Machine-learning estimates, not calculations

{"compound": "cubic BN", "system": "Mg atom occupying a B site next to substitutional Se on the N sublattice", "method": "surrogate HSE06", "charge-neutral pair binding energy [eV]": 5.92}
{"compound": "cubic Sc2O3", "system": "Cl atom at an interstitial site beside Sb on the Sc site", "method": "ML-predicted HSE06", "binding energy of the complex formed via Sb_Sc(-2) + Cl_i(-1) → Sb_Sc–Cl_i(-3) [eV]": 0.24}